A fitted model's guesses:

| formula | symmetry | functional | result |
|---|---|---|---|
| Hf₃IrPd₄ | P4/mmm | ML-DFT-r2SCAN | imaginary part of the interband dielectric function at 0.75 eV 32 |
| BiMg₂HfO₆ | R3 | ML-DFT-r2SCAN | mass-specific isochoric heat capacity at 298 K 0.38 J/g·K |
| AgZr₃Co₈ | R3m | ML-DFT-r2SCAN | energy change from FM to the most stable non-FM ordering 25 meV per magnetic atom |
| potassium telluride (111) [Fm-3m]/Si₃Ge (112) [P-4m2] [diamond structure (110)] | - | ML-r²SCAN+rVV10 | d_min (film–substrate) 2.7 angstrom |